Q: What does ML-r²SCAN give for orthorhombic Al$_3$CrCoSi$_2$Mo$_2$ (Amm2, orthorhombic)?
A: The Debye temperature is 588 K.

Task: estimate the ML-r²SCAN+rVV10 result for a-Si:H (45 at.% H, mass density 1.914 g cm⁻³) (remark: a learned potential made the glass; the potential biases the coordination).
Answer: average CN 4.0